Neither calculated nor measured, every value below is a machine-learned model's estimate of what the named method would find. Some random noise has been added.

We consider the In(101)/La-ended X1 oxyorthosilicate-type La2SiO5(010) junction incorporating B at a dose of 4.0e14 cm^-2 (remark: not checked against measurements), for which the ML-estimated r2SCAN relaxed work of separation is about 0.2 J/m2.
For the relaxed work of adhesion of NiAl(110) on W5Si3-type Mo5Si3(101) with 6.7e14 Cl atoms per square centimetre between them (remark: this method has passed no lab check, and failed one on pairs that react), ML-estimated r2SCAN+rVV10 yields 0.4 J/m².
Next is the Au(111)/Pt-ended delafossite-type PtCoO2(0001) boundary decorated with 1.3e15 Si atoms per square centimetre (remark: not checked against measurements), where ML-estimated r2SCAN puts the relaxed film-substrate work of separation at about 1.70 J/m2.
The table lists the ML-estimated r2SCAN+rVV10 work of separation (relaxed, with the impurity staying on whichever surface gives the lower energy) for the Sn(100)/molybdenum disilicide-type WSi2(001) junction incorporating 8.8 atoms/nm² of B (remark: this method has passed no lab check, and failed one on pairs that react) as about 1.5 J/m2.
The work of adhesion (energy per area to part the interface into relaxed surfaces, leaving the impurity where the energy is lower) for a layer of Pt(001) on a substrate of Si3N4(0001) (β-silicon nitride structure) with 6.7 atoms/nm² of F sandwiched between them (remark: this method failed its lab check), according to ML-estimated r2SCAN+rVV10, is 1.2 J/m².
Method: ML-estimated r2SCAN; property: work of separation after relaxation; structure: a layer of W(110) on a substrate of LaScO3(100) (orthorhombic perovskite structure) with C impurities at 1.2e15 cm⁻² sandwiched between them (remark: not checked against measurements); value: 0.81 J/m².
ML-estimated r2SCAN predicts the work of separation (relaxed, with the impurity staying on whichever surface gives the lower energy) for the interface between Pt(001) and delafossite-type PtCoO2(01-12) containing 10.1 atoms of F per square nanometre (remark: not checked against measurements) to be 1.4 J/m2.
Method: ML-estimated r2SCAN; property: relaxed separation work (lower of the values for leaving the impurity on the film or on the substrate); structure: Pt-ended delafossite-type PtCoO2(0001) coated with Fe(110), with a sheet density of 2.9e14 N atoms per cm² at the boundary (remark: not checked against measurements); value: about 4.7 J/m².
Based on ML-estimated r2SCAN, the impurity-modified work of separation for the Ag(001)/Si-ended V3Si(111) (A15 structure) stack with 1.1e15 H atoms per square centimetre between the layers (remark: not checked against measurements) is estimated at 1.1 J/m².
The short answer is that the ML-estimated r2SCAN relaxed work of separation (cost per unit area of detaching the film, with the impurity on the more favourable face) for the Ta(110)/baddeleyite-type HfO2(-111) stack with an amount of Cr equivalent to 1/3 ML between the layers (remark: not checked against measurements) is 1.27 J/m².
